Surrogate-model predictions

crystal, functional, remark, interfacial work of separation [J m-2]
cubic Cu(111)/cubic Rh2P(110), ML-predicted r2SCAN+rVV10, -, 2.91
hexagonal Lu(10-11)/hexagonal Y5Si3(10-10), ML-predicted r2SCAN+rVV10, -, 2.53
tetragonal Cu2HgGeS4(001)/tetragonal KN3(112), ML-predicted r2SCAN+rVV10, -, 0.47
Al(001) on B-ended W2B(001) (CuAl2 structure), ML-predicted r2SCAN+rVV10, "this method has passed no lab check, and failed one on pairs that react", 3.15
cubic LaPd3(100)/tetragonal MnIr(110), ML-predicted r2SCAN+rVV10, -, 3.98
cubic NbIr3(110)/cubic LuPd(100), ML-predicted r2SCAN+rVV10, -, 4.92
P-4m2 HgCdTe2(100) [zincblende (110)] on P-1 Te3SeO8(001), ML-predicted r2SCAN+rVV10, -, 0.28
cubic ZrMo2(110)/cubic ZnSe2(110), ML-predicted r2SCAN+rVV10, this method failed a lab check: work of separation, 3.65
CuZn(110) on BaO(001) (rock salt structure), ML-predicted r2SCAN+rVV10, this method failed a lab check: a work of adhesion's change between two substrates, 0.86
hexagonal TaS2(0001)/orthorhombic Bi2TeO6(010), ML-predicted r2SCAN+rVV10, this method failed a lab check: work of separation, 0.35
orthorhombic FeAs2(101)/cubic CrN(100), ML-predicted r2SCAN+rVV10, -, 1.42
hexagonal Mg(0001)/orthorhombic Cs2S3(010), ML-predicted r2SCAN+rVV10, this method failed a lab check: work of separation, 0.32
cubic HfIr3(111)/cubic LaBi(100), ML-predicted r2SCAN+rVV10, -, 2.52
hexagonal Ru(10-11)/trigonal PdTe2(0001), ML-predicted r2SCAN+rVV10, -, 2.45
cubic TiW(100) [bcc (100)]/cubic LuPd(110), ML-predicted r2SCAN+rVV10, -, 2.83
rhombohedral B13C2(01-12)/hexagonal Hf5Si3(10-10), ML-predicted r2SCAN+rVV10, -, 4.81
orthorhombic BiVO4(001)/orthorhombic ScAlN2(100) [wurtzite (11-20)], ML-predicted r2SCAN+rVV10, -, 2.28
Im-3m W(100) on Pm-3m SrHg(100), ML-predicted r2SCAN+rVV10, -, 2.35
hexagonal Ti5Si3(10-10)/tetragonal InGaAs2(100) [zincblende (110)], ML-predicted r2SCAN+rVV10, this method failed a lab check: work of separation, 2.49
cubic CoSi(100)/tetragonal CdGeAs2(110), ML-predicted r2SCAN+rVV10, this method failed a lab check: work of separation, 1.5
Fm-3m ZrN(100) on P41212 Ti5Si4(001), ML-predicted r2SCAN+rVV10, -, 2.91
hexagonal WC(10-11)/rhombohedral Sb(0001), ML-predicted r2SCAN+rVV10, -, 1.83
cubic Pb(100)/hexagonal PdTe(10-10), ML-predicted r2SCAN+rVV10, -, 0.88
RuAl(110) on CaTiO3(100) (orthorhombic perovskite structure), ML-predicted r2SCAN+rVV10, this method failed a lab check: a work of adhesion's change between two substrates, 1.5